Estimated by a model fitted to DFT

crystal, space group, system, theory, result
HfO2, P21/c, "Ag atom at an interstitial site [0], monoclinic", estimated r2SCAN, diffusion barrier 2.13 eV
Al2O3, -, "W atom at an interstitial site with charge +6, corundum", surrogate HSE06, hopping barrier for long-range diffusion 4.88 eV
ZrO2, P21/c, "migration of interstitial boron, monoclinic, charge -1", ML-predicted r2SCAN, migration energy 1.78 eV
anatase TiO2, -, interstitially diffusing Pd carrying total charge +3, ML-predicted r2SCAN, migration enthalpy 1.21 eV
SiC, -, "N_i carrying total charge +2, 3C", surrogate r2SCAN, migration enthalpy 2.38 eV
SrTiO3, -, "interstitial Ni [+2], tetragonal", ML-estimated r2SCAN, hopping barrier for long-range diffusion 1.94 eV
WS2, P63/mmc, "Ta_i [-1], bulk 2H", surrogate r2SCAN, long-range migration barrier 1.47 eV
CdTe, F-43m, "interstitial S atom [-2], zinc-blende", ML-estimated HSE06, diffusion barrier 1.09 eV
YF3, Pnma, "migration of interstitial Cu, orthorhombic, charge +2", ML-HSE06, diffusion barrier 1.59 eV
TaC, Fm-3m, "Au hopping via vacancies, rock-salt, on Ta's site, paired with a vacancy of Ta", ML-r2SCAN, migration barrier 4.81 eV
SnO, P4/nmm, "K interstitial [+1], tetragonal", estimated r2SCAN, kinetic barrier to long-range diffusion 0.58 eV
Cu2O, Pn-3m, "Ge interstitial in charge state 0, cuprite", ML-estimated r2SCAN, energy barrier for diffusion (excluding formation) 0.57 eV
TiSi2, -, "Co on the Si site paired with a Si vacancy, C54", ML-estimated r2SCAN, migration enthalpy 1.16 eV
La2O3, P-3m1, "+2 state of C interstitial, hexagonal", estimated HSE06, energy barrier for diffusion (excluding formation) 1.44 eV
MgO, Fm-3m, "Cl on interstitial sites [+1], rock-salt", surrogate HSE06, migration barrier 1.74 eV
wurtzite ZnO, -, B_Zn-V_Zn pair in charge state -1, ML-predicted r2SCAN, rate-limiting migration barrier 2.06 eV
NiSi2, -, "B substituting Ni and migrating via a Ni vacancy, fluorite-type", estimated r2SCAN, kinetic barrier to long-range diffusion 2.71 eV
CoSi2, -, "Si-site Ni with an adjacent Si vacancy, fluorite-type", ML-r2SCAN, activation energy for migration 1.93 eV
InGaAs2, P-4m2, "interstitial Y atoms in the +3 charge state, ordered zinc-blende", ML-r2SCAN, migration barrier 1.3 eV
BeO, P63mc, "Be-site Hf with an adjacent Be vacancy, q = -2, wurtzite", surrogate r2SCAN, migration barrier 2.48 eV
Ge, Fd-3m, "Re on Ge moving with a neighbouring V_Ge in charge state +2, diamond-cubic", ML-r2SCAN, hopping barrier for long-range diffusion 1.41 eV
rhombohedral LaAlO3, -, Se_i [0], ML-estimated r2SCAN, migration barrier 1.22 eV
SnO2, -, "Be_Sn–V_Sn pair carrying total charge -6, rutile", estimated r2SCAN, migration enthalpy 1.84 eV
ZnTe, -, "As on Zn moving with a neighbouring V_Zn in the -2 charge state, zinc-blende", ML-estimated r2SCAN, activation energy for migration 1.66 eV